Estimates, from a fitted model

Table. ML-estimated lattice constant a [angstroms].
CuNiRhAu intermetallic (space group Fm-3m): 3.93
Ir0.0288NdBi2.14Ni0.6912 intermetallic (space group P4/nmm): 5.00
thallium niobium oxide Tl3NbO4 (space group I-43m): 7.7
Sb3Ru5 (space group P63/mcm): 7.2
PtW3N (space group Pm-3m): 3.80
Sb3As2 (space group P63/mmc): 4.14
cobalt tantalum niobium oxide CoTa1.63Nb0.37O6 (space group P42/mnm): 4.72
SrMnSi (space group P4/nmm): 4.33
palladium iridium hydride Pd0.58Ir0.42H (space group Fm-3m): 4.31
NbMnN (space group P4/nmm): 3.21
B3Os (space group Pm-3n): 3.60
Sr3Tm2Cl2O5 (space group I4/mmm): 4.15
KSm3F10 (space group Fm-3m): 8.3
Zr4As3 (space group I-43d): 8.6
NdSr intermetallic (space group Pm-3m): 4.22
gadolinium iron aluminum sulfide Gd3FeAlS7 (space group P63): 9.9
Cs0.92Rb0.08MgCl3 (space group P63/mmc): 7.8
Zr0.39Dy0.61Fe2 intermetallic (space group Fd-3m): 7.3
SrSi4NiO10 (space group P4/ncc): 7.9
EuNiP (space group P63/mmc): 4.04
CrPb (space group P213): 5.69
Os0.7Ir0.3 intermetallic (space group P63/mmc): 2.78
MnV3Zr2 (space group Fd-3m): 7.5
cesium beryllium antimonide CsBeSb (space group P4/nmm): 4.55